Predictions of a model fitted to DFT for materials that may not exist (not calculations):

* HfH$_{2}$/InAlP$_{2}$(001) Schottky junction: ML-r²SCAN interfacial energy σ 0.48 J/m^2
* YPt$_{2}$/Si(001) Schottky junction: ML-r²SCAN interfacial energy σ -0.06 J/m^2
* WB$_{2}$/diamond(110) Schottky junction: ML-r²SCAN interfacial energy σ 4.39 J/m^2
* YPt$_{3}$/ZnTe(110) Schottky junction: ML-r²SCAN interfacial energy σ 0.37 J/m^2
* Ti$_{4}$P$_{3}$/3C-SiC(001) Schottky junction: ML-r²SCAN interfacial energy σ 2.21 J/m^2
* Ru$_{2}$Si/InGaAs$_{2}$(001) Schottky junction: ML-r²SCAN interfacial energy σ 1.12 J/m^2
* Mg2Er on Ga2AsP(001): ML-r²SCAN interfacial energy σ -1.18 J/m^2
* CaBi2 on GaN(0001): ML-r²SCAN interfacial energy σ 0.80 J/m^2
* MoNi$_{4}$/AlAs(001) Schottky junction: ML-r²SCAN interfacial energy σ 0.89 J/m^2
* Hf2Ga3 on AlP(001): ML-r²SCAN interfacial energy σ 0.82 J/m^2
* YCu$_{5}$/AlP(110) Schottky junction: ML-r²SCAN interfacial energy σ 0.46 J/m^2
* HfGe2 on BeTe(001): ML-r²SCAN interfacial energy σ 0.40 J/m^2